formula & space group & system & theory & remark & result \\
\hline
orthorhombic CoCdSi$_3$ & Cmmm & - & ML-r²SCAN & - & plasma frequency 4.3 eV \\
amorphous B0.9Y0.1O1.5 on GaN & - & - & ML-r2SCAN with hybrid band edges & a learned potential made the glass; this method failed a lab check & CBO (barrier for electrons) 4.3 eV \\
rhombohedral MnNi$_3$Mg$_3$O$_8$ & R$\bar{3}$m & - & ML-r2SCAN+U & - & incompressibility 166 GPa \\
amorphous Si67Al21Ca12 oxide & - & - & ML-r2SCAN+rVV10 & a learned potential made the glass & material density 2.5 g/cm^3 \\
triclinic V$_2$IrHgBa$_2$O$_{10}$ & P$\bar{1}$ & - & ML-B3LYP & - & predicted band gap 1.8 eV \\
Na$_2$Hf(OH)$_6$ in bilayer form & - & - & ML-r2SCAN+rVV10 & this method failed a lab check & work of separation 0.46 J m-2 \\
GaAs0.6875Sb0.3125/GaAs0.875Sb0.125 on AlAs0.625Sb0.375(001) & - & - & ML-HSE06 + SOC & this method failed a lab check & conduction band offset ΔE$_c$ (positive if lower in GaAs$_{0.6875}$Sb$_{0.3125}$) -0.1 eV \\
cubic RuTmNa$_2$K$_4$I$_{12}$ & Fm$\bar{3}$m & - & ML-r²SCAN & - & E$_{form}$ -1.3 eV per atom \\
6H-SiC (000$\bar{1}$)–V interface & - & - & ML-r²SCAN & - & specific interface energy γ$_i$ 0.7 J m-2 \\
tetragonal Cu$_2$BiLaO$_2$Te$_2$ & P4mm & Ga$_{Bi}$ & ML-r2SCAN with HSE06 band edges & further charges may be stable & acceptor level (0/1−) above E$_v$ 0.3 eV \\
cubic VLi$_3$O$_4$ & P$\bar{4}$3n & - & ML-HSE06 & - & predicted band gap 5.7 eV \\
amorphous Si49Ta26Y25 oxynitride with 15% N & - & - & ML-r2SCAN+rVV10 & a learned potential made the glass & modulus of elasticity 97 GPa \\